Compound	Symmetry	System	Theory	Remark	Result
LiGeO6 (010) surface	Cmce	from the bulk band edges	ML-r2SCAN meta-GGA	-	ionization potential 7.15 eV
In3AlP4	I-42m	-	ML-r2SCAN meta-GGA	-	hole mass 0.53 m_e
MoMn2Se	Cmcm	(010) surface	ML-RPBE	-	adsorption energy of OH by RPBE 0.69 eV
TiO2	I4/m	(110) surface	ML-r2SCAN meta-GGA	-	surface energy 0.70 J/m²
ZrBe3Al3N6 (110) surface	P4_2/m	-	ML-r2SCAN meta-GGA	-	work function 2.93 eV
GaGe3N	P4/nmm	-	ML-r2SCAN+rVV10	-	formation energy -0.04 eV per atom
LaPtO3	Pbcm	V_O (q = 0), O-rich	ML-r2SCAN meta-GGA	-	formation energy 2.00 eV
film of R-3 ZnSnF6 (01-12) on I4/mmm Rb2HgO2 (101)	-	-	ML-r2SCAN+rVV10 with HSE06 band edges	-	valence offset (film less substrate) -5.51 eV
Nd5As2O10F	C2/m	-	ML-r2SCAN meta-GGA	without LO-TO splitting	highest zone-center phonon frequency 757 cm⁻¹
film of I4/m CsAgO (101) on Fm-3m GeTe (111)	-	-	ML-r2SCAN+rVV10 with HSE06 band edges	-	valence offset (film less substrate) -1.60 eV
rhodium diphosphide (RhP2)	P2_1/c	Ge_P	ML-r2SCAN with HSE06 band edges	further charges may be stable	transition level above valence band (0/-1) 0.00 eV
CsCuCrF6	Imma	-	ML-r2SCAN+U	-	hole mass 9.6 m_e